To the reader: each result here is what a machine-learned model estimates the named functional would give, not a calculation or measurement. Some random noise has been added.

Going by ML-HSE06, the E<sub>b</sub> (neutral defects, > 0 is attractive) for a pair made of a cobalt interstitial defect and a copper interstitial defect in zinc-blende SiGe (F-43m, an ordered alloy) should be about 0.20 eV.
According to ML-r²SCAN, the minimum segregation energy (interface minus semiconductor interior, at the most favourable site) for a single lithium interstitial located at the Ge(110)/NiSi (MnP type) boundary (remark: an idealized interface) equals -1.0 eV.
Question: For B on In's site next to Ca on In's site in CuAu-I ordered InGaAs2 (P-4m2, an ordered alloy), what is the binding energy of the complex (neutral defects, positive = bound) in ML-HSE06? Answer: 0.36 eV.
The table lists the ML-r²SCAN relaxed separation work (lower of the values for leaving the impurity on the film or on the substrate) for RuAl(110) bonded to WC-ended W2C(110) with 12.5 atoms of carbon per square nanometre in between (remark: not checked against measurements) as 2.7 J/m².
Going by ML-HSE06, the complex binding energy for neutral defects (isolated defects minus complex) for the magnesium–arsenic complex (Mg_Ge–As_Ge) in germanium should be 1.96 eV.
Checked the ML-r²SCAN interfacial segregation energy (energy at the preferred interface site, taking the semiconductor interior as zero) for one scandium atom in an interstitial position at the plane of contact between Mo3Ga and Si(111) (remark: an idealized interface) and got -2.5 eV.
System: the Ru_i defect at an interface site in the MgGa2 (relaxed from COD 1523559)/Si(111) stack (remark: an idealized interface); functional: ML-r²SCAN; dopant segregation energy (positive if the dopant prefers the semiconductor interior to every interface site): -1.88 eV.
Property: interstitial-to-cluster binding energy; system: the Ta_i defect attached to a dopant-vacancy complex of composition Se3V in silicon-I (remark: all defects neutral); ML-HSE06 value: 1.5 eV.
For reference, the ML-HSE06 pairing energy (neutral defects, energy cost of separating the pair) for the silver–bromine complex (Agᵢ–Br(O)) in quartz (silica) (P3₂21) is -0.30 eV.
If you need the pair binding energy for neutral pair from neutral constituents (isolated defects minus complex) for Cu on Ga's site next to interstitial Sc in zinc-blende GaSb (F-43m), ML-HSE06 gives 2.07 eV.
Using ML-r²SCAN, we find that the interface segregation energy for a single indium atom replacing Si at the buried interface of Sn-covered SiGe(110) (remark: an idealized interface) is -0.6 eV.
Turning to a substitutional sulfur atom where Ru (hcp) meets Si(111) (remark: an idealized interface), the ML-r²SCAN best-site segregation energy amounts to about -1.7 eV.
For Ca on Si's site next to interstitial Hf in zinc-blende SiGe (F-43m, an ordered alloy), we find the ML-HSE06 E$_{bind}$ (neutral pair from neutral constituents, energy cost of separating the pair) to be about 2.69 eV.
Using ML-r2SCAN+rVV10, we find that the work of separation (relaxed, with the impurity staying on whichever surface gives the lower energy) for the Ru(0001)/CdF2(111) boundary decorated with 12.6 atoms/nm² of fluorine (remark: this method failed a lab check: a work of adhesion's change between two substrates) is about 0.4 J/m².
The interface segregation energy (lowest-energy interface site minus semiconductor bulk site) that ML-r²SCAN assigns to nickel at an interstitial site located at the SiGe(100)/Y boundary (remark: an idealized interface) is -2.06 eV.
